Rough figures, taken from calculations and perturbed at random.

System: Al incorporated on the Si sublattice complexed with Al incorporated on the Si sublattice in 3C-carborundum (F-43m); functional: approximate DFT-r2SCAN; (−1/−2) charge transition level above the VBM: about 0.5 eV.
This section concerns a silicon–carbon divacancy in 4H-carborundum, whose (+1/0) charge transition level above the VBM in approximate DFT-r2SCAN is -0.05 eV.
Evaluating the (+3/+1) charge transition level above the VBM for a missing N atom complexed with P incorporated on the N sublattice in gallium mononitride with approximate DFT-r2SCAN gives about 0.3 eV.
We report the approximate DFT-r2SCAN (+1/−1) charge transition level above the VBM for Ta incorporated on the Hf sublattice complexed with Si incorporated on the Hf sublattice in hafnium zirconate (Pc, long-range-ordered alloy) as 3.96 eV.
Going by approximate DFT-r2SCAN, the (−1/−3) charge transition level above the VBM for a missing O atom complexed with Sr incorporated on the La sublattice in hexagonal lanthanum(III) oxide should be about 4.2 eV.
When As on Te's site next to As on Te's site in zinc-blende CdTe (F-43m) (remark: a lower state of As_Te–As_Te(-1) may be missing) is treated with approximate DFT-r2SCAN, the (−1/−2) charge transition level above the VBM is 0.2 eV.
The entry for Si incorporated on the Zr sublattice complexed with N incorporated on the O sublattice in m-zirconium oxide records the approximate PBE0 (+2/−1) charge transition level above the VBM as 2.6 eV.
According to approximate DFT-r2SCAN, the (0/−1) charge transition level above the VBM for a missing Si atom complexed with antisite C on the Si sublattice in zinc-blende carborundum (remark: C_Si–v_Si can rearrange into a lower defect) equals about 1.5 eV.
